# Values estimated by a neural network for materials that may not exist

ML-r²SCAN+rVV10 run on amorphous Y56Al21Nb16La7 oxide (remark: a learned potential made the glass) finished: Young's modulus = 112 GPa
ML-r²SCAN+rVV10 run on amorphous Ta61Ti29Hf10 oxide (remark: a learned potential made the glass) finished: Young's modulus = 102 GPa
ML-r²SCAN+rVV10 run on amorphous Ca90Ba10 oxide (remark: a learned potential made the glass) finished: Young's modulus = 61 GPa
ML-r2SCAN meta-GGA run on amorphous Co64Mo8Ge23B5 (remark: a learned potential made the glass; the modulus is about 15% above a fully relaxed glass's) finished: Young's modulus = 142 GPa
ML-r²SCAN+rVV10 run on amorphous (Sc2O3)0.71(Ga2O3)0.17(P2O5)0.12 (remark: a learned potential made the glass) finished: Young's modulus = 119 GPa
ML-r²SCAN+rVV10 run on amorphous (SiO2)0.601(Al2O3)0.238(La2O3)0.161 (remark: a learned potential made the glass) finished: Young's modulus = 84 GPa
ML-r²SCAN+rVV10 run on amorphous Ge57Te26Se17 (remark: a learned potential made the glass) finished: Young's modulus = 36.3 GPa
ML-r²SCAN+rVV10 run on amorphous (HfO2)0.66(SiO2)0.24(MgO)0.1 (remark: a learned potential made the glass) finished: Young's modulus = 125 GPa
ML-r2SCAN meta-GGA run on amorphous Mo65Co15N20 (remark: a learned potential made the glass; the modulus is about 15% above a fully relaxed glass's) finished: Young's modulus = 196 GPa
ML-r²SCAN+rVV10 run on amorphous In76Si19Ga5 oxide (remark: a learned potential made the glass) finished: Young's modulus = 99 GPa
ML-r2SCAN meta-GGA run on amorphous Cu56Zn44 (remark: a learned potential made the glass; the modulus is about 15% above a fully relaxed glass's) finished: Young's modulus = 86 GPa
ML-r²SCAN+rVV10 run on amorphous Ta55Sr45 oxide (remark: a learned potential made the glass) finished: Young's modulus = 68 GPa
ML-r²SCAN+rVV10 run on amorphous Sb52Ge5As38Se5 (remark: a learned potential made the glass) finished: Young's modulus = 33.5 GPa
ML-r²SCAN+rVV10 run on amorphous (Ta2O5)0.429(SiO2)0.357(HfO2)0.214 (remark: a learned potential made the glass) finished: Young's modulus = 86 GPa
ML-r²SCAN+rVV10 run on amorphous (Ta2O5)0.87(Y2O3)0.13 (remark: a learned potential made the glass) finished: Young's modulus = 92 GPa
ML-r²SCAN+rVV10 run on amorphous Al38Li28Si27B7 oxide (remark: a learned potential made the glass) finished: Young's modulus = 85 GPa
ML-r²SCAN+rVV10 run on amorphous (MgO)0.65(SiO2)0.19(ZnO)0.16 (remark: a learned potential made the glass) finished: Young's modulus = 112 GPa
ML-r²SCAN+rVV10 run on amorphous Si83Fe17 oxide (remark: a learned potential made the glass) finished: Young's modulus = 65 GPa
ML-r2SCAN meta-GGA run on amorphous Si52Hf33P9Fe6 (remark: a learned potential made the glass; the modulus is about 15% above a fully relaxed glass's) finished: Young's modulus = 138 GPa
ML-r²SCAN+rVV10 run on amorphous Si67Al19Ge14 oxide (remark: a learned potential made the glass) finished: Young's modulus = 67 GPa
ML-r²SCAN+rVV10 run on amorphous Si8Ge14Se65Ti13 (remark: a learned potential made the glass) finished: Young's modulus = 18.8 GPa
ML-r²SCAN+rVV10 run on amorphous C58Sc42 at 1.859 g/cm³ (remark: a learned potential made the glass) finished: Young's modulus = 112 GPa
ML-r2SCAN meta-GGA run on amorphous Co65P35 (remark: a learned potential made the glass; the modulus is about 15% above a fully relaxed glass's) finished: Young's modulus = 178 GPa
ML-r²SCAN+rVV10 run on amorphous Hf0.47Si0.31Zr0.22O1.357N0.429 (remark: a learned potential made the glass) finished: Young's modulus = 135 GPa
ML-r²SCAN+rVV10 run on amorphous Si17C68H15 (at.%, mass density 2.909 g cm⁻³) (remark: a learned potential made the glass) finished: Young's modulus = 362 GPa
ML-r²SCAN+rVV10 run on amorphous Si0.63Al0.37O1.682N0.089 (remark: a learned potential made the glass) finished: Young's modulus = 91 GPa
ML-r²SCAN+rVV10 run on amorphous (HfO2)0.59(SiO2)0.31(ZrO2)0.1 (remark: a learned potential made the glass) finished: Young's modulus = 115 GPa
ML-r²SCAN+rVV10 run on amorphous (Ta2O5)0.771(ZrO2)0.165(Na2O)0.064 (remark: a learned potential made the glass) finished: Young's modulus = 91 GPa
ML-r²SCAN+rVV10 run on amorphous Sn61H39 at 1.626 g/cm³ (remark: a learned potential made the glass) finished: Young's modulus = 33.8 GPa
ML-r²SCAN+rVV10 run on amorphous Ge21Ga79 (remark: a learned potential made the glass) finished: Young's modulus = 71 GPa
ML-r²SCAN+rVV10 run on amorphous Ti48As7Te25Se20 (remark: a learned potential made the glass) finished: Young's modulus = 58 GPa
ML-r²SCAN+rVV10 run on amorphous P30Sb35Hf7Te28 (remark: a learned potential made the glass) finished: Young's modulus = 31.0 GPa